Machine-learning estimates, not calculations

| Crystal | Functional | Remark | Work of separation per unit area [J m⁻²] |
|---|---|---|---|
| Zn(0001) (P6₃/mmc) deposited on MgAl₂Se₄(0001) (R-3m) | ML-predicted r2SCAN+rVV10 | this method failed a lab check: work of separation | 0.34 |
| Pt₃Ge(101) (I4/mcm) deposited on Si₂N₂O(100) (Cmc2₁) | ML-predicted r2SCAN+rVV10 | this method failed a lab check: work of separation | 2.28 |
| Si(100) (Fd-3m) deposited on NbBO₄(110) (I4₁/amd) | ML-predicted r2SCAN+rVV10 | - | 1.31 |
| R-3c AlF3(10-14) on F-43m BeS(100) | ML-predicted r2SCAN+rVV10 | - | 0.97 |